Estimated by a model fitted to DFT

With ML-predicted r2SCAN+rVV10, we obtain for ruthenium diantimonide (101)/yttrium nitride (100) a work of separation per unit area of 1.37 J/m^2.

Calculations on the lanthanum (111)–hafnium silicate (100) interface with ML-predicted r2SCAN+rVV10 (remark: this method failed a lab check: a work of adhesion's change between two substrates) yield an interface separation energy of 1.45 J/m^2.